| Compound | Space group | Theory | Result |
|---|---|---|---|
| monoclinic Co2ZnSnS4 | P21/m, no. 11 | ML-r2SCAN+rVV10 | energy of cohesion 3.93 eV per atom |
| Ga2Ge7 | Cmc21 | ML-r²SCAN | elastic stiffness C13 34 GPa |
| tetragonal Ba2Co3RuGe4 | P-4m2, no. 115 | ML-r²SCAN | N(EF) 0.394 per eV per atom |
| tetragonal WPd12Cu3 | P4/mmm, no. 123 | ML-r²SCAN | worst-axis ρ0λ 20.6 ×10⁻¹⁶ Ω m² |